These calculated values have been blurred a little, so none is exact

silicon carbide (SiC) (space group F-43m), diffusion of interstitial Br, 3C, q=-1 / approximate hybrid DFT (HSE06) (remark: The final single points moved r2SCAN's barrier by -0.14 eV, so it depends on the k-points, or on which electronic state a run finds) / three-dimensional migration energy 1.36 eV
SnO (space group P4/nmm), vanadium migration by the interstitial mechanism, tetragonal, charge +2, unpaired electrons: 3 / approximate DFT (r2SCAN) / barrier to migration along the (0 0 1) plane 1.57 eV
baddeleyite-type hafnium oxide, Ca-Zr pair (Ca(Hf)–Zr(Hf)) / approximate hybrid DFT (HSE06) (remark: the host may rearrange around Ca_Hf–Zr_Hf(0); the host may rearrange around Ca_Hf(0)) / binding energy E_b (energy released on pairing) for Ca(Hf)× + Zr(Hf)× → (Ca(Hf)-Zr(Hf))× -0.02 eV
hafnium silicate (HfSiO4) (space group I4_1/amd), diffusion of interstitial Sb, zircon-type, q=+3 / approximate DFT (r2SCAN) / migration barrier along [0 0 1] 1.65 eV
θ-Al2O3 (space group C2/m), N on O's site next to interstitial H / approximate hybrid DFT (HSE06) / binding energy E_b (energy released on pairing) for p-type limit, E_F = E_v -1.38 eV
HZO (HfZrO4) (space group Pc), W-vacancy pair (W(Hf)–Vac(Hf)), ordered arrangement of the alloy atoms / approximate hybrid DFT (HSE06) (remark: the host may rearrange around W_Hf–v_Hf(+1); W_Hf–v_Hf can rearrange into a lower defect; the host may rearrange around v_Hf(-1); v_Hf can rearrange into a lower defect; a level of W_Hf–v_Hf may be missing) / binding energy E_b (energy released on pairing) for W(Hf)•• + Vac(Hf)′ → (W(Hf)-Vac(Hf))• 1.1 eV
GaN (space group P63mc), Ge migration by the interstitial mechanism, wurtzite, charge +4 / approximate DFT (r2SCAN) (remark: In r2SCAN a form with the displaced host atom further from the guest, or the host further rearranged, lies up to 0.5 eV below the lowest compact form) / barrier to migration along the (0 0 1) plane 1.52 eV
beta-silicon nitride, B-B pair (B(Si)–B(Si)) / approximate hybrid DFT (HSE06) (remark: the host may rearrange around B_Si–B_Si(0)) / binding energy E_b (energy released on pairing) for neutral pair from neutral constituents 0.6 eV
Si (space group Fd-3m), Se migration by the vacancy mechanism, diamond-cubic, on Si's site, paired with a vacancy of Si, charge 0, unpaired electrons: 2 / approximate DFT (r2SCAN) (remark: If the spin changes on the way, to 0 unpaired electrons, the barrier in r2SCAN could be as low as 2.00 eV; If the spin changes on the way, to 0 unpaired electrons, the barrier in HSE06 could be as low as 2.01 eV) / three-dimensional migration energy 1.85 eV
aluminum nitride (AlN), Mg-vacancy pair (Mg(Al)–Vac(Al)) / approximate hybrid DFT (HSE06) (remark: Mg_Al–v_Al can rearrange into a lower defect) / trap level E_t − E_v (0/-) 1.51 eV
germanium (Ge), S-H pair (S(Ge)–H(i)) / approximate hybrid DFT (HSE06) (remark: at or just beyond a band edge in HSE06) / trap level E_t − E_v (+/-) 0.35 eV
baddeleyite (zirconia), C-C pair (C(O)–C(O)) / approximate hybrid DFT (HSE06) (remark: a level of C_O–C_O may be missing) / trap depth E_c − E_t (0/2-) 1.2 eV
GaSb (space group F-43m), Br migration by the interstitial mechanism, zinc-blende, charge -1 / approximate DFT (r2SCAN) (remark: In r2SCAN, at the highest saddle, a mostly filled level lies 0.26 eV above the host's conduction edge, so with that method's gap the defect may not hold this charge there) / three-dimensional migration energy 0.86 eV
gallium phosphide (GaP), diffusion of interstitial W, q=0 / approximate hybrid DFT (HSE06) (remark: If the spin changes on the way, to 2 unpaired electrons, the barrier in r2SCAN in the smaller cell could be as low as 2.00 eV; If the spin changes on the way, to 4 unpaired electrons, the barrier in r2SCAN could be as low as 1.76 eV; If the spin changes on the way, to 4 unpaired electrons, the barrier in HSE06 could be as low as 1.84 eV) / three-dimensional migration energy 2.48 eV
TiO2 (space group I41/amd), Na migration by the interstitial mechanism, anatase, charge +1 / approximate DFT (r2SCAN) / three-dimensional migration energy 0.58 eV
lanthanum oxide (La2O3) (space group P-3m1), diffusion of interstitial W, hexagonal, q=+2 / approximate DFT (r2SCAN) / barrier to migration along the (0 0 1) plane 2.11 eV